Note: every value here is a machine-learned estimate of the named method's result; none was calculated or measured. Some random noise has been added.

Using estimated r²SCAN, we find that the segregation energy for N at a site normally held by Ge in the interfacial region of TiIr (relaxed from COD 1523519)/germanium(100) (remark: an idealized interface) is about -1.40 eV.
The estimated r²SCAN segregation energy (best interface site versus semiconductor bulk, negative values favour pile-up) for a substitutional P atom at the boundary between silicon(110) and a film of iridium monosilicide (remark: an idealized interface) is -0.7 eV.
For the interface segregation energy (lowest-energy interface site minus semiconductor bulk site) of a substitutional Al atom at the germanium(100) face beneath a layer of pentatantalum trisilicide (remark: an idealized interface), estimated r²SCAN yields -0.6 eV.
Estimated segregation energy per atom (most stable interface position minus a position inside the semiconductor) for Li at an interstitial site at the junction of Ta0.8B0.2O2.3 and Si3Ge(001) (remark: an idealized interface; a learned potential made the glass) (estimated r²SCAN): about -3.16 eV.
Estimated r²SCAN puts the dopant segregation energy (best interface site relative to the semiconductor interior, negative if the interface is preferred) for the Be-on-Ge substitution at the buried interface of Lu5Si3 (relaxed from COD 7222809)-covered germanium(100) (remark: an idealized interface) at about -0.86 eV.
For reference, the estimated r²SCAN segregation energy (dopant energy at the best interface site minus that inside the semiconductor) for the vanadium/silicon(110) heterointerface hosting substitutional Sb on the Si site (remark: an idealized interface) is -0.9 eV.
Estimated segregation energy (dopant energy at the best interface site minus that inside the semiconductor) for the Mn_i defect at the plane of contact between zirconium monogermanide (FeB type) and germanium(110) (remark: an idealized interface) (estimated r²SCAN): -3.2 eV.
Going by estimated r²SCAN, the segregation energy (best interface site versus semiconductor bulk, negative values favour pile-up) for the P-on-Ge substitution at the junction of gadolinium monosilicide and germanium(100) (remark: an idealized interface) should be -2.48 eV.
The best-site segregation energy that estimated r²SCAN assigns to N occupying one Si site at the SiGe(100) face beneath a layer of ruthenium (remark: an idealized interface) is -1.3 eV.
In estimated r²SCAN, the energy of segregation (dopant at the optimal interface site minus dopant in the semiconductor) associated with Al on the Ge sublattice at the germanium(100) face beneath a layer of lanthanum oxide (remark: an idealized interface; a learned potential made the glass) is -3.1 eV.
The short answer is that the estimated r²SCAN interface segregation energy (referenced to the dopant inside the semiconductor, negative if the best interface site attracts it) for Mg substituting for Si at the gallium (α-gallium)/silicon(110) interface (remark: an idealized interface) is -1.7 eV.
The predicted interfacial segregation energy for the Rh2Si (Co2Si type)/silicon(111) heterointerface hosting substitutional Sb (remark: an idealized interface), using estimated r²SCAN, is about -1.0 eV.
Estimated segregation energy per atom (most stable interface position minus a position inside the semiconductor) for an interstitial Mn atom at the interface of silicon(100) with an overlayer of scandium antimonide (remark: an idealized interface) (estimated r²SCAN): -1.6 eV.
Question: For the Se-on-Si substitution at the interface that silicon(100) forms with platinum (remark: an idealized interface), what is the minimum segregation energy (interface minus semiconductor interior, at the most favourable site) in estimated r²SCAN? Answer: -1.73 eV.
The estimated r²SCAN dopant segregation energy (positive if the dopant prefers the semiconductor interior to every interface site) for an extra Fe atom between lattice sites sitting between the Gd5Si3 film and the silicon(111) surface (remark: an idealized interface) is -2.13 eV.
